Output of a DFT surrogate

With ML-r2SCAN meta-GGA, we obtain for Ca2Sn2Au5F2 in Pmn2_1, No. 31 an imaginary dielectric function ε2 (interband only) at 5 eV of 4.99.
Calculations on Y3Ru4In in R-3m with ML-r2SCAN meta-GGA yield an imaginary dielectric function ε2 (interband only) at 5 eV of 10.3.